Within ML-r2SCAN+rVV10, Ta7Se2O (space group P4/nmm) is found to have a shear modulus of 57 GPa. Within ML-r2SCAN, Rh at infinite dilution in face-centered cubic platinum is found to have a heat of solution from its element of -0.20 eV. monoclinic Li2CaNi3O8 (space group P2_1/c) was studied in ML-HSE06, where its predicted band gap equals 2.43 eV. Within ML-RPBE, a tetragonal ScTaCo2(101) slab (space group P4/mmm) is found to have an adsorption energy of O by RPBE of -2.50 eV. Within ML-r2SCAN with HSE06's shift, amorphous Se0.36Ge0.34Ga0.3 (remark: a learned potential made the glass; this method failed a lab check) is found to have a predicted Tauc gap of 0.91 eV. cubic ScZr3C4 (space group Pm-3m) was studied in ML-r2SCAN, where its plasma frequency equals 5.05 eV. Within an ML model of a dielectric-dependent hybrid + SOC, the β-Al1.25Ga0.75O3/β-Al0.25In0.25Ga1.5O3 heterojunction (substrate: β-Ga2O3(−201)) (remark: this method failed a lab check) is found to have an electron barrier from the first layer into the second of -0.92 eV. Within ML-r2SCAN, the BiSr–silica interface (remark: a learned potential made the glass; this method failed a lab check) is found to have an effective work function of 3.13 eV. Sc3Zr on amorphous ZrO2 was studied in ML-r2SCAN (remark: a learned potential made the glass), where its unrelaxed work of separation equals 4.89 J/m². Within ML-r2SCAN+rVV10, Pm-3m MgAg(110) on F-43m CdTe(110) (remark: this method failed a lab check) is found to have a work of separation of 0.90 J/m². triclinic La8V3TePSe3O24 (space group P-1) was studied in ML-r2SCAN+U, where its electron effective mass equals 12.9 electron masses. triclinic C18H22N4O4 (space group P-1) was studied in ML-r2SCAN and HSE06, where its static dielectric constant equals 3.99. Within ML-r2SCAN on a learned potential's paths, Cu(i) diffusion in hexagonal copper (space group P6_222) (path: the easiest) is found to have a migration barrier of 0.01 eV. Within ML-r2SCAN+rVV10, the hexagonal molybdenum disulfide (0001)/antiperovskite Na3OCl(100) interface (remark: this method failed a lab check) is found to have a work of separation of 0.45 J/m². orthorhombic BaSnTe2 (space group Pmc2_1) was studied in ML-HSE06, where its predicted band gap equals 0.93 eV. rhombohedral LiGaCoPd (space group R3m) was studied in ML-r2SCAN, where its phonon-limited resistivity at 300 K equals 14.1 μΩ cm. Within ML-r2SCAN+U, CuTi2Sn4O12 (space group P-1) is found to have a hole mass of 7.2 m_e. tetragonal SrAg8Zn4 (space group I4/mmm) was studied in ML-r2SCAN, where its bulk modulus equals 85 GPa. Within ML-r2SCAN, orthorhombic HfTi2NiAu2Ga3 (space group Amm2) is found to have a formation energy of -0.53 eV per atom. Within ML-r2SCAN+rVV10, amorphous Cr64Bi36 oxynitride with 44% N (remark: a learned potential made the glass) is found to have a density of 6.21 g/cm³. Within ML-r2SCAN, monoclinic KBe2P3O10 (space group C2) is found to have an electron effective mass of 0.56 electron masses. amorphous Sn79Y13Ge8 oxide was studied in ML-r2SCAN+rVV10 (remark: a learned potential made the glass), where its Young's modulus equals 122 GPa. CoOs3Rh6 (space group I-42d) was studied in ML-r2SCAN, where its bulk modulus equals 310 GPa. the aluminum nitride (000-1)–Y3Si5 interface was studied in ML-r2SCAN, where its interface energy equals 1.40 J/m².